Estimates, from a fitted model

Table. ML-estimated index of refraction.
La4N2Se2S: 2.65
Rb2Mn2Te3O12: 1.89
SnHI (P4/nmm, no. 129): 2.61
KNaEuSbS5: 2.23
AlN0.95C0.05: 2.13
Ti3Mn4O10: 2.31
SrSiP2F16: 1.32
(NH4)2PbCl6: 1.78
GaBi0.1As0.9: 3.70
Tl2GeF6 (thallium hexafluorogermanate): 1.61
Rb2TiF6: 1.46
(NH4)2SnI6: 2.09
(NH4)2PtBr6: 1.98
Y4Ge2S3O7 (I4_1/amd, no. 141): 2.16
Cd2SO5: 1.77
VZn3B2AsO11: 1.85